At the ML-r2SCAN+rVV10 and r2SCAN level, ZrBa<sub>2</sub>Te<sub>3</sub>S in P-1, No. 2 shows a frequency of the strongest IR mode of 340 cm⁻¹.